Estimates from a network trained on simulations for real and hypothetical materials:

ML-HSE06 gives trigonal Nb3AtBr7 [P3m1, #156] an estimated bandgap of 1.02 eV.

ML-HSE06 gives trigonal NaLi2SmAs2 [P-3m1, #164] (remark: 4f levels left out) an estimated bandgap of 0.81 eV.

ML-HSE06 gives monoclinic BiPtTe [P2_1/m, #11] an estimated bandgap of 0.00 eV.

ML-HSE06 predicts that BaMoON2 [P1] has an estimated bandgap of 1.66 eV.